CsLiS (space group P4/nmm) by ML-r2SCAN and r2SCAN+rVV10 -> reflectance below the gap 0.105
CoMoSeO6 (space group P2_1) by ML-r2SCAN+U and HSE06 -> reflectance below the gap 0.115
MgZn3Te4 (space group I-42m) by ML-r2SCAN and r2SCAN+rVV10 -> reflectance below the gap 0.202
CsPbYBr6 (space group P312) by ML-r2SCAN and r2SCAN+rVV10 -> reflectance below the gap 0.078